Machine-learning estimates, not calculations

With ML-predicted r2SCAN+rVV10, we obtain for PdSb2 (100) grown on hexagonal NbN (10-12) a work of separation per unit area of 2.7 J/m^2.

Calculations on P63/mmc Sr(0001) on R3m GeTe(11-20) with ML-predicted r2SCAN+rVV10 (remark: this method failed a lab check: work of separation) yield a work of separation per unit area of 1.4 J/m^2.